Estimates, from a fitted model

# ML-estimated heat conductivity [W/(m K)]; ML-estimated modulus of elasticity [GPa]; ML-estimated formation enthalpy [eV/atom]; ML-estimated incompressibility [GPa]; ML-estimated shear modulus [GPa]
Sr2Mg2As2O = 1.95, 103, -1.68, 60, 43.5
LiCdBi = 2.51, 49.8, -0.31, 39.4, 20.3
InNiRh2 = 41.1, 170, -0.26, 189, 63
FeLaS6Te = 1.32, 55, -0.88, 44.8, 21.5
Ca4.6Nd0.4P3O12F = 1.93, 113, -3.36, 98, 46.1
Cd0.12Hg0.88Te = 0.87, 37.6, -0.20, 43.4, 14.3
B2O2.91S0.09 = 6.9, 95, -2.61, 54, 40.3
NiGa3Br11 = 0.91, 18.0, -0.94, 12.3, 6.9
CrSb0.95As0.05 = 10.8, 135, -0.05, 81, 55
LiGdTe2 (Fm-3m, no. 225) = 1.22, 49.1, -1.47, 33.7, 20.6
Ni2H3BrO3 = 4.50, 65, -1.10, 45.8, 26.3
Tm0.97Dy0.03N = 7.5, 316, -2.03, 187, 134
Ge2Ru = 6.1, 221, -0.27, 169, 92
Ge0.92Si0.08Se = 1.26, 43.2, -0.28, 33.7, 17.9
SMnSn4 = 8.6, 66, -0.29, 51, 25.6
SrMg2As2 (P-3m1) = 5.7, 89, -1.08, 48.6, 38.0
Mg5MnC3O12 = 4.04, 143, -2.44, 117, 58
V2ZnAg2O7 = 1.05, 69, -1.74, 83, 25.5
DyFeSb2 = 8.1, 98, -0.61, 78, 37.4
CBr3 = 1.53, 12.4, 0.00, 8.5, 4.86
Nd2Sn9Rh3 = 10.4, 107, -0.62, 90, 40.7
NdCo4Sb12 = 3.65, 141, -0.27, 91, 58
K2NdAg3Te4 = 0.55, 36.1, -0.90, 30.8, 13.9
BaGeAs2 = 2.42, 52, -0.68, 44.7, 20.5
tetrachlorostannane = 1.25, 11.8, -1.07, 8.1, 4.60
LiY0.9Er0.1F4 = 4.74, 91, -4.06, 81, 35.1
InAsS4 = 2.06, 29.2, -0.35, 20.7, 11.8
Nb14AgS2 = 7.4, 191, -0.26, 189, 69
Ba0.8Sr0.2VS3 = 0.54, 53, -1.59, 45.2, 20.6
ZnSnSe2 = 1.64, 49.8, -0.56, 37.9, 19.7
CsFeHP3O10 = 2.63, 74, -2.27, 44.7, 30.2
FeSi2HS6 = 2.14, 37.2, -0.69, 26.3, 14.5